Machine-learning estimates for materials that may not exist (not simulated directly):

We ran ML-r2SCAN meta-GGA on CoNiRh (space group Imm2) and found that its bulk modulus is 222 GPa.
When ZnTe/Al0.8125Ga0.1875Sb on In0.375Al0.625As(001) is calculated with ML-HSE06 + SOC (remark: this method failed a lab check), the electron barrier from the first layer into the second is -0.49 eV.
We ran ML-PBEsol + SOC on Ca6Ge2As9Se3 (space group P63/mmc) and found that its resistivity at 300 K is 63 μΩ cm.
We ran ML-r2SCAN meta-GGA on O in Ni at 750 K and found that its free energy of segregation to grain boundaries is -1.29 eV.
We ran ML-r²SCAN+rVV10 on Na4BaP2(02-21) (space group R-3m) (from the bulk band edges) and found that its ionization potential is 2.72 eV.
When the (100) surface of TlAlO2 (space group Pna21) is calculated with ML-r2SCAN meta-GGA, the ionization potential is 5.42 eV.
We ran ML-r²SCAN+rVV10 on KNaWSe4 (space group P2_1/m) and found that its predicted band gap is 1.42 eV.
When Ba3Sb2P (space group P3) is calculated with ML-HSE06 hybrid DFT, the predicted band gap is 0.74 eV.
When ordered BaMg1.5Zn0.5 (space group R-3m) is calculated with ML-r2SCAN meta-GGA, the plasma frequency is 3.61 eV.
When LaRh on amorphous Al2O3 is calculated with ML-r2SCAN meta-GGA (remark: a learned potential made the glass; this method failed a lab check), the effective work function is 3.40 eV.
When 1L-phosphorene on a Ru(0001) electrode is calculated with ML-r²SCAN+rVV10 with HSE06 band edges (remark: this method failed a lab check), the electron barrier is 0.51 eV.
When Hf2Ga3 deposited on c-BN(001) is calculated with ML-r2SCAN meta-GGA, the interface energy is 3.37 J/m².
When Pt5Ga3 on 4H-SiC(0001) is calculated with ML-r²SCAN with HSE06 band edges (remark: this method failed a lab check), the electron barrier is 1.78 eV.
When Cu4IrBi (space group C2/c) is calculated with ML-r2SCAN meta-GGA, the energy of formation is 0.10 eV per atom.
We ran ML-r2SCAN meta-GGA on amorphous HfZrTiOx (Hf:Zr:Ti = 51:27:22) (remark: a learned potential made the glass) and found that its static dielectric constant is 22.2.
When the β-AlIn0.25Ga0.75O3/β-Al1.5In0.5O3 interface, pseudomorphic on β-Al0.75Ga1.25O3(−201) is calculated with an ML model of a dielectric-dependent hybrid + SOC (remark: this method failed a lab check), the electron barrier from the first layer into the second is 0.34 eV.
When Mg3Au2Bi (space group P4/mmm) is calculated with ML-r2SCAN meta-GGA, the bulk modulus is 64 GPa.
When YOI (space group Cc) is calculated with ML-r²SCAN+rVV10, the bulk modulus is 32.9 GPa.
We ran ML-r2SCAN meta-GGA on LuB2 deposited on F-terminated diamond(001) and found that its interface energy is -2.42 J/m².
When the (111) surface of CdCl2 (space group Pa-3) is calculated with ML-r2SCAN meta-GGA, the surface energy is 0.21 J/m².
We ran ML-r²SCAN+rVV10 on a two-layer InSiSe3 slab (remark: this method failed a lab check) and found that its work of separation is 0.251 J/m².
When amorphous lanthanum aluminum oxynitride (La0.82Al0.18O1.286N0.143) is calculated with ML-r2SCAN meta-GGA (remark: a learned potential made the glass), the static dielectric constant is 24.9.
When CuHf6O4N6H4 (space group P2_1/c) is calculated with ML-r²SCAN+rVV10, the energy of formation is -1.98 eV per atom.
We ran ML-r²SCAN+rVV10 on Cu(111)/ZrIr3(111) (remark: this method failed a lab check) and found that its work of separation is 4.13 J/m².
When amorphous S0.49Si0.17Sb0.13Te0.11Ge0.1 is calculated with ML-r²SCAN+D3 (remark: a learned potential made the glass), the predicted gap without tail states is 1.88 eV.
We ran ML-r²SCAN with HSE06 band edges on Be on Ge's site in RaBeGe2N4 (space group I-4) (remark: further charges may be stable) and found that its transition level above valence band (0/-1) is 0.96 eV.
We ran ML-r2SCAN meta-GGA on Y2Hf4AlIn3C4 (space group P-6m2) and found that its mean linear thermal expansion at 300 K is 8.3 ppm/K.
When CoF2(100) on a t-ZrO2(100) substrate is calculated with ML-r²SCAN+rVV10 with HSE06 band edges, the valence offset (film less substrate) is 0.60 eV.
When Ba4IrO7 (space group C2) is calculated with ML-r2SCAN meta-GGA (remark: without LO-TO splitting), the top optical phonon is 709 cm⁻¹.
We ran ML-r2SCAN meta-GGA on Cr3Ga deposited on Ga2AsSb(001) and found that its interface energy is 1.59 J/m².
When amorphous La82Fe18 oxide is calculated with ML-r2SCAN meta-GGA (remark: a learned potential made the glass), the static dielectric constant is 24.6.
We ran ML-r²SCAN+rVV10 on amorphous Mo0.84H0.16 (1.898 g/cc) (remark: a learned potential made the glass) and found that its Young's modulus is 163 GPa.